Crystal  Space group  Theory  Transverse speed of sound [km/s]
F1 Hg2 P3  No. 60  ML-r2SCAN meta-GGA  1.72
La4NiMo3Au4Se2  C2/m  ML-r2SCAN meta-GGA  1.80
K1 Mg1 O4 Sn1 Tl1  No. 161  ML-r²SCAN+rVV10  2.22
Ba1 Cr1 F6  No. 12  ML-r2SCAN meta-GGA  2.19